At the ML-hybrid DFT (HSE06) level, I$_{2}$Se (space group Cmcm, #63) shows an estimated band gap of 1.31 eV. At the ML-hybrid DFT (HSE06) level, Mg$_{9}$CaSr$_{2}$Se$_{12}$ (space group Pmn2$_{1}$, #31) shows an estimated band gap of 3.30 eV. According to ML-hybrid DFT (HSE06), Cd$_{2}$HgMgS$_{4}$ (space group I$\bar{4}$2m, #121) has an estimated band gap of 2.24 eV. According to ML-hybrid DFT (HSE06), Ca$_{4}$AsCl$_{5}$ (space group Cmmm, #65) has an estimated band gap of 2.78 eV. According to ML-hybrid DFT (HSE06), Ti4Nb3Cd2Fe5 (space group P4/mmm) has an estimated band gap of 0.00 eV. At the ML-DD-r2SCANH with spin-orbit coupling level, CuAl$_{2}$Li$_{3}$GeN$_{13}$ (space group P$\bar{4}$m2, #115) shows an estimated band gap of 2.41 eV. At the ML-hybrid DFT (HSE06) level, C16H22O10Pb2 (space group P-1) shows an estimated band gap of 4.81 eV. According to ML-hybrid DFT (HSE06), monoclinic Hg2CdBaSeTe3 (space group Cm) has an estimated band gap of 0.96 eV.